Surrogate-model predictions

{"formula": "β-gallium oxide", "case": "fluorine–copper complex (F_i–Cu_i)", "xc": "ML-estimated HSE06", "E_b (Fermi level in the middle of the gap, > 0 is attractive) [eV]": 0.98}
{"formula": "ordered crystalline IGZO", "sg": "P2/m", "case": "migration of the titanium interstitial, +3 charge state", "xc": "ML-predicted r2SCAN", "migration barrier [eV]": 1.35}
{"formula": "C", "sg": "Fd-3m", "case": "Ti on C's site next to interstitial O", "xc": "ML-estimated HSE06", "E_b (Fermi level at the conduction band minimum, > 0 is attractive) [eV]": 2.1}
{"formula": "rutile tin dioxide", "sg": "P42/mnm", "case": "migration of the manganese interstitial, +1 charge state", "xc": "surrogate HSE06", "migration barrier [eV]": 0.66}
{"formula": "GaP", "sg": "F-43m", "case": "Pt migration by the interstitial mechanism, zinc-blende, charge 0", "xc": "estimated r2SCAN", "migration barrier [eV]": 0.69}
{"formula": "h-BN", "sg": "P63/mmc", "case": "C on N's site next to Na on B's site", "xc": "ML-estimated HSE06", "E_b (C_N^{×} + Na_B′ → (C_N-Na_B)′, > 0 is attractive) [eV]": 1.47}
{"formula": "3C-silicon carbide", "case": "vacancy–platinum complex (VSi–PtC)", "xc": "surrogate HSE06", "remark": "shallow levels aren't counted", "(-/0) defect level below the bottom of the conduction band [eV]": 0.7}
{"formula": "α-alumina", "sg": "R-3c", "case": "oxygen–chlorine complex (O_i–Cl_O)", "xc": "surrogate HSE06", "remark": "shallow levels aren't counted", "(2+/3+) defect level above the top of the valence band [eV]": 0.15}